Machine-learning estimates, not calculations

Task: estimate the surrogate r2SCAN+rVV10 result for cubic ZnSe(110) with a rhombohedral PdCoO2(01-12) overlayer (remark: this method failed a lab check: work of separation).
Answer: work of separation 0.64 J/m²

Q: What does surrogate r2SCAN+rVV10 give for trigonal La2O2S(0001) with a monoclinic CaGa4O7(100) overlayer?
A: The work of separation is 1.73 J/m².

Task: estimate the surrogate r2SCAN+rVV10 result for I4/mmm HfH2(101) on P42/mnm GeO2(100) (remark: this method failed a lab check: work of separation).
Answer: work of separation 2.34 J/m²

Task: estimate the surrogate r2SCAN+rVV10 result for tetragonal Mo5Si3(101) with an oP10-CrB4(001) overlayer.
Answer: work of separation 4.53 J/m²

Task: estimate the surrogate r2SCAN+rVV10 result for hexagonal Dy(10-11) with a hexagonal Pr(0001) overlayer.
Answer: work of separation 2.2 J/m²

Q: What does surrogate r2SCAN+rVV10 give for orthorhombic ZrTe5(010) with a hexagonal Zr5Si3(0001) overlayer?
A: The work of separation is 2.11 J/m².

Q: What does surrogate r2SCAN+rVV10 give for hexagonal Pt2Si3(0001) with an orthorhombic Pd7Se4(010) overlayer?
A: The work of separation is 2.54 J/m².

Q: What does surrogate r2SCAN+rVV10 give for Pm-3m SmRh(111) on R-3m PtCoO2(0001)?
A: The work of separation is 5.09 J/m².

Task: estimate the surrogate r2SCAN+rVV10 result for cubic RbF(100) with a tetragonal Ta3B2(100) overlayer (remark: this method failed a lab check: work of separation).
Answer: work of separation 0.69 J/m²

Q: What does surrogate r2SCAN+rVV10 give for orthorhombic FeP2(101) with an orthorhombic PtGe2(010) overlayer (remark: this method failed a lab check: work of separation)?
A: The work of separation is 2.27 J/m².

Q: What does surrogate r2SCAN+rVV10 give for P63mc CuI(0001)B on Pmc21 InGaN2(010) [wurtzite (10-10)]?
A: The work of separation is 0.37 J/m².

Task: estimate the surrogate r2SCAN+rVV10 result for tetragonal Sr2ZnN2(001) with a cubic NiAl(110) overlayer (remark: this method failed a lab check: work of separation).
Answer: work of separation 0.99 J/m²

Q: What does surrogate r2SCAN+rVV10 give for D022 NbGa3(001) with a C49 ZrSi2(001) overlayer?
A: The work of separation is 3.03 J/m².

Q: What does surrogate r2SCAN+rVV10 give for hexagonal AuSn(10-11) with a NiAs-type RhTe(10-10) overlayer?
A: The work of separation is 1.19 J/m².

Task: estimate the surrogate r2SCAN+rVV10 result for I41/amd Sn(100) on Pm-3m TmIn3(111).
Answer: work of separation 1.37 J/m²

Q: What does surrogate r2SCAN+rVV10 give for R-3c LaAlO3(10-14) on I4/mmm Ba4As2O(001)?
A: The work of separation is 0.93 J/m².

Task: estimate the surrogate r2SCAN+rVV10 result for a film of Ru(0001) on zinc blende-structured BN(110) (remark: this method failed its lab check).
Answer: work of separation 2.07 J/m²

Task: estimate the surrogate r2SCAN+rVV10 result for cubic CdF2(111) with a rhombohedral Sb2Te3(0001) overlayer.
Answer: work of separation 0.29 J/m²

Q: What does surrogate r2SCAN+rVV10 give for monoclinic V2Se9(110) with a hexagonal Be(0001) overlayer (remark: this method failed a lab check: work of separation)?
A: The work of separation is 1.05 J/m².

Task: estimate the surrogate r2SCAN+rVV10 result for kagome CoSn(20-21) with a tetragonal MnIr(112) overlayer.
Answer: work of separation 3.39 J/m²

Q: What does surrogate r2SCAN+rVV10 give for Ca(001) on ZnO(11−20) (wurtzite structure) (remark: this method failed a lab check: a work of adhesion's change between two substrates)?
A: The work of separation is 1.81 J/m².

Q: What does surrogate r2SCAN+rVV10 give for β-Lu2Si2O7(110) with an orthorhombic RbO(011) overlayer?
A: The work of separation is 0.55 J/m².

Q: What does surrogate r2SCAN+rVV10 give for rhombohedral NaBiO3(0001) with a rhombohedral PdCoO2(01-15) overlayer (remark: this method failed a lab check: work of separation)?
A: The work of separation is 1.48 J/m².

Task: estimate the surrogate r2SCAN+rVV10 result for rhombohedral RbErS2(10-14) with a β-KBiS2(10-14) overlayer.
Answer: work of separation 0.87 J/m²